Estimates from a network trained on simulations for possibly hypothetical materials (not calculations):

Calculations on PtLiPdS3 [P212121] with ML-r2SCAN yield an electron band mass of 0.83 m_e.
With ML-r2SCAN, we obtain for Ce2TmNb2VO12 [I4_1/amd, no. 141] an electron band mass of 5.9 m_e.
With ML-r²SCAN+rVV10, we obtain for ordered Cs0.25K0.25Li0.5Br [P2/m, no. 10] an electron band mass of 0.39 m_e.
Calculations on Ba2MgZrV2Se10 [P-1, no. 2] with ML-HSE06 with spin-orbit coupling where it matters, over all directions yield an electron band mass of 1.78 m_e.
Calculations on Ba3(VO)2(PO4)4 [P-1, no. 2] with ML-r2SCAN yield an electron band mass of 15.4 m_e.
Calculations on CsNaYBr5 [P6_3mc, no. 186] with ML-r²SCAN+rVV10 yield an electron band mass of 3.1 m_e.
Calculations on BaFe2F12 [P-1, no. 2] with ML-r²SCAN+rVV10 yield an electron band mass of 8.5 m_e.
Calculations on ZnSc2S4 [I-42d, no. 122] with ML-r2SCAN yield an electron band mass of 0.87 m_e.
Calculations on ordered CsIn0.5Ga0.5F3 [P4/mmm, no. 123] with ML-r²SCAN+rVV10 yield an electron band mass of 0.69 m_e.
With ML-r2SCAN, we obtain for Na4Al3Ge3O12F [P-43n, no. 218] an electron band mass of 0.49 m_e.
Calculations on C15H14O5 [P2_1, no. 4] with ML-r²SCAN+rVV10 yield an electron band mass of 8.7 m_e.
With ML-r2SCAN, we obtain for yttrium polyphosphate (YP3O9) [C222_1, no. 20] an electron band mass of 0.57 m_e.